the Bi(0001)/NiSi₂(110) interface was studied in ML-r2SCAN+rVV10 (remark: this method failed a lab check), where its work of separation equals 0.74 J m⁻².
the V(110)/VB(111) interface was studied in ML-r2SCAN+rVV10 (remark: this method failed a lab check), where its work of separation equals 5.63 J m⁻².
Within ML-r2SCAN+rVV10, the Au(111)/Ca-terminated CaSnO₃(010) interface (remark: this method failed a lab check) is found to have a work of separation of 0.81 J m⁻².
Within ML-r2SCAN+rVV10, the CuPd(110)/V-terminated V₂AlC(0001) interface (remark: this method failed a lab check) is found to have a work of separation of 4.87 J m⁻².
Within ML-r2SCAN+rVV10, the Sr(111)/YF₃(111) interface (remark: this method failed a lab check) is found to have a work of separation of 0.76 J m⁻².
Within ML-r2SCAN+rVV10, the Sn(100)/MgO(110) interface (remark: this method failed a lab check) is found to have a work of separation of 1.03 J m⁻².
the Re(0001)/Al-terminated Ti₂AlN(0001) interface was studied in ML-r2SCAN+rVV10 (remark: this method failed a lab check), where its work of separation equals 4.34 J m⁻².
Within ML-r2SCAN+rVV10, the W(110)/Sr-terminated SrSnO₃(010) interface (remark: this method failed a lab check) is found to have a work of separation of 1.22 J m⁻².
Within ML-r2SCAN+rVV10, the Pt₃Sn(111)/V-terminated SrVO₃(001) interface (remark: this method failed a lab check) is found to have a work of separation of 1.18 J m⁻².
Within ML-r2SCAN+rVV10, the CuPd(110)/HfN(110) interface (remark: this method failed a lab check) is found to have a work of separation of 3.60 J m⁻².
Within ML-r2SCAN+rVV10, the Hf(0001)/PtSi(111) interface (remark: this method failed a lab check) is found to have a work of separation of 4.07 J m⁻².
the Ir(001)/MoN(10−11) interface was studied in ML-r2SCAN+rVV10 (remark: this method failed a lab check), where its work of separation equals 4.68 J m⁻².
Sc(0001) on RhSi(001) (FeSi structure) was studied in ML-r2SCAN+rVV10 (remark: this method failed a lab check), where its work of separation equals 3.87 J m⁻².
Within ML-r2SCAN+rVV10, the Tl(0001)/BeO(11−20) interface (remark: this method failed a lab check) is found to have a work of separation of 0.35 J m⁻².
the Pb(001)/Hf-terminated HfB₂(0001) interface was studied in ML-r2SCAN+rVV10 (remark: this method failed a lab check), where its work of separation equals 2.52 J m⁻².
Within ML-r2SCAN+rVV10, the Au(111)/C-terminated Ti₃AlC(111) interface (remark: this method failed a lab check) is found to have a work of separation of 3.09 J m⁻².
the Cu₃Au(111)/LiYF₄(101) interface was studied in ML-r2SCAN+rVV10 (remark: this method failed a lab check), where its work of separation equals 0.42 J m⁻².
the Cr(110)/Sn-terminated CaSnO₃(010) interface was studied in ML-r2SCAN+rVV10 (remark: this method failed a lab check), where its work of separation equals 3.23 J m⁻².
Within ML-r2SCAN+rVV10, Au(111) on TiSi2(010) (C49 structure) (remark: this method failed a lab check) is found to have a work of separation of 2.59 J m⁻².
Within ML-r2SCAN+rVV10, the Ni(111)/MoB(110) interface (remark: this method failed a lab check) is found to have a work of separation of 4.26 J m⁻².
the Cu₃Au(111)/C49-structured TiSi₂(010) interface was studied in ML-r2SCAN+rVV10 (remark: this method failed a lab check), where its work of separation equals 2.83 J m⁻².
Within ML-r2SCAN+rVV10, the Pd(001)/OsB₂(210) interface (remark: this method failed a lab check) is found to have a work of separation of 3.80 J m⁻².
the Cu₃Au(111)/β-silicon nitride-structured Si₃N₄(0001) interface was studied in ML-r2SCAN+rVV10 (remark: this method failed a lab check), where its work of separation equals 1.56 J m⁻².
Au(111) on NbN(001) (rock salt structure) was studied in ML-r2SCAN+rVV10 (remark: this method failed a lab check), where its work of separation equals 1.99 J m⁻².